Neural-network predictions for known or invented materials (not calculations)

| Compound | Symmetry | Case | Functional | Remark | Result |
|---|---|---|---|---|---|
| RbCr5S8 | C2/m, No. 12 | (40-1) face | ML-r²SCAN+rVV10 | - | ionization potential 4.77 eV |
| TiGe7Te2S14 | P2_1, No. 4 | (001) face, from the bulk band edges | ML-HSE | - | ionization potential 6.61 eV |
| 1L WS2 covered by a-Ca0.5Sc0.5O1.29N0.14 | - | - | ML-r²SCAN with hybrid band edges | a learned potential made the glass; this method failed a lab check | electron barrier 2.92 eV |
| K2Au(BrO3)5 | Cmc2_1, No. 36 | - | ML-r²SCAN | - | hole mass 12.1 m_e |
| ZnZrO3 | Pnma, No. 62 | (302) face | ML-r²SCAN | - | ionization potential 6.63 eV |
| Tl2SnF | P63/mmc | - | ML-r²SCAN+rVV10, from the Fermi surface | - | mean plasma frequency 4.99 eV |
| BaBeSb2 | Pnma, No. 62 | - | ML-r²SCAN+rVV10 | - | plasma frequency 1.19 eV |
| CaLaCsTe2S | Cmcm | - | ML-r²SCAN+rVV10 | - | energy of formation -1.90 eV per atom |
| In2AsP(001) covered by NiSi | - | - | ML-r²SCAN | - | interface energy 1.21 J/m² |
| CsUO3Cl | P2_1/m, No. 11 | - | ML-HSE | - | estimated band gap 3.82 eV |
| C9H15NO4 | P-1, No. 2 | - | ML-r²SCAN+rVV10 | - | hole mass 10.4 m_e |
| Ag2HgI4 | I-4 | - | ML-r²SCAN+rVV10 | - | mean electron mass 0.259 electron masses |